A fitted model's guesses for real and hypothetical materials:

Au(001)/CaF2(110) stack by ML-r2SCAN+rVV10 with HSE06 band edges -> n-type Schottky barrier 5.32 eV